Surrogate-model predictions

compound & space group & system & functional & remark & (1-/1+) thermodynamic transition level above the valence band edge [eV] \\
\hline
monoclinic HfO2 & P21/c & Be on Hf's site next to Nb on Hf's site & ML-HSE & shallow levels aren't counted & 1.19 \\